{"formula": "rhombohedral V3Mo2Si", "sg": "R-3m", "xc": "ML-r²SCAN", "elastic constant (C13) [GPa]": 160}
{"formula": "tetragonal ZnRh3Mg2", "sg": "P4/mmm", "xc": "ML-r²SCAN", "elastic constant (C13) [GPa]": 105}
{"formula": "monoclinic AlCoY2", "sg": "P21/m", "xc": "ML-r²SCAN", "elastic constant (C13) [GPa]": 48}
{"formula": "tetragonal ZnRh4La2Sb3", "sg": "P-4m2", "xc": "ML-r²SCAN", "elastic constant (C13) [GPa]": 112}
{"formula": "Dy2Cu12Ga5", "sg": "R-3m", "xc": "ML-r²SCAN", "elastic constant (C13) [GPa]": 80}
{"formula": "rhombohedral BaZn3V2O10H2", "sg": "R-3m", "xc": "ML-r²SCAN", "elastic constant (C13) [GPa]": 65}
{"formula": "orthorhombic Sn4Cu4Sm3", "sg": "Immm", "xc": "ML-r²SCAN", "elastic constant (C13) [GPa]": 46}
{"formula": "triclinic PdMo6ZnVS10", "sg": "P-1", "xc": "ML-r²SCAN", "elastic constant (C13) [GPa]": 57}
{"formula": "monoclinic Cu2O2F3", "sg": "C2/c", "xc": "ML-r²SCAN", "elastic constant (C13) [GPa]": 39}
{"formula": "monoclinic Ta2CaSe4", "sg": "C2/m", "xc": "ML-r²SCAN", "elastic constant (C13) [GPa]": 41}
{"formula": "HfZr2Mn4P4", "sg": "Pm", "xc": "ML-r²SCAN", "elastic constant (C13) [GPa]": 66}
{"formula": "monoclinic Rb6Te2O9", "sg": "C2/c", "xc": "ML-r²SCAN", "elastic constant (C13) [GPa]": 22}